ML estimates for possibly hypothetical materials (not simulated directly):

## BaY4Ga2SiS9O3(010) (P-1, No. 2)
ML-r2SCAN+rVV10 results
VBM depth below vacuum: 5.9 eV

## V2Sn4W3S3F24(101) (P1, No. 1)
ML-r2SCAN+U+rVV10 results
VBM depth below vacuum: 6.5 eV

## CsGdCdSe3(110) (Cmcm, No. 63)
ML-r2SCAN+rVV10 results
VBM depth below vacuum: 4.4 eV

## ZnMn2S3(110) (Cmc21, No. 36)
ML-r2SCAN results
VBM depth below vacuum: 6.1 eV

## BaNd2S4(001) (Pnma, No. 62)
ML-r2SCAN+rVV10 results
remark: 4f levels left out
VBM depth below vacuum: 5.9 eV

## Mg3(AsO4)2 (trimagnesium diarsenate) (P21/c, No. 14), (100) facet
ML-r2SCAN+rVV10 results
VBM depth below vacuum: 7.8 eV

## InHfPSe6 (P21/c), (10-1) surface
ML-r2SCAN+rVV10 results
VBM depth below vacuum: 5.7 eV

## Na2HgI2Cl2(10-1) (P21/m, No. 11)
ML-r2SCAN+rVV10 results
VBM depth below vacuum: 6.4 eV

## Gd2O3 (Ia-3), (111) surface
ML-r2SCAN+rVV10 results
VBM depth below vacuum: 5.4 eV

## NiSO4 (nickel sulphate) (Cmcm, No. 63), (112) facet
ML-r2SCAN results
VBM depth below vacuum: 7.7 eV

## NaSmUO5(100) (P21/c, No. 14)
ML-r2SCAN results
remark: 4f levels left out
VBM depth below vacuum: 5.4 eV

## K4Al6Zn3Cd2Te16(10-12) (P63/mmc, No. 194)
ML-r2SCAN results
VBM depth below vacuum: 4.8 eV